Values estimated by a neural network.

ML-r2SCAN+rVV10 run on Cs2SiS3 [Cmc21, No. 36] finished: lattice contribution to the thermal conductivity at room temperature (directional average, single isotope per element, r2SCAN + BTE) = 0.6 W m-1 K-1
ML-HSE06+SOC run on In0.3125Al0.6875As0.625P0.375/GaAs1−xSbx (x = 0.1875) heterojunction, pseudomorphic on Al0.25Ga0.75P(110) (remark: this method failed a lab check) finished: Ec(GaAs0.8125Sb0.1875) - Ec(In0.3125Al0.6875As0.625P0.375) = 0.3 eV
ML-r²SCAN run on RhIrGa7Sc2(10-12) slab [P3m1, No. 156] finished: work function φ = 4.2 eV
ML-r2SCAN+rVV10 run on monolayer MoSe2 on Nb(100) finished: unrelaxed work of separation W_sep = 2.2 J/m^2
ML-r²SCAN run on CaMoO4 [I41/a], at 300 K finished: isotopically pure lattice thermal conductivity = 4 W m-1 K-1
ML-HSE06+SOC run on gallium antimonide/InAs1−xPx (x = 0.25) heterojunction, pseudomorphic on InAs(001) (remark: this method failed a lab check) finished: Ec(InAs0.75P0.25) - Ec(GaSb) = -0.8 eV
ML-r²SCAN run on Sr6Mg2Ga2Sn4Te15 [C2/c] finished: optical dielectric constant calculated with r2SCAN = 10
ML-r²SCAN run on amorphous 80GeO2–20HfO2 (mol%) (remark: a learned potential made the glass) finished: ε(0) = 8